Surrogate-model predictions for materials that may not exist (not simulated directly).

compound & symmetry & case & functional & result \\
\hline
In3GaP4 & P-43m & Ag on In's site & ML-r²SCAN, against HSE06's band edges & ionization energy of the deepest defect level, measured from the nearer band edge 0.64 eV \\
Cd0.25Mg0.75Se0.6875Te0.3125/InAs on In0.75Al0.25As(001) & - & - & ML-HSE06 + spin-orbit coupling & predicted band gap of the first layer 2.26 eV \\
La$_{6}$Ba$_{10}$Te$_{8}$Se$_{3}$ & Fm-3m & - & ML-r²SCAN+rVV10 & solar absorptance of an opaque sample 62.4 % \\
In$_{5}$Cu$_{4}$Nb & P4/mmm & - & ML-r2SCAN & hyperbolic bandwidth 0.000 eV \\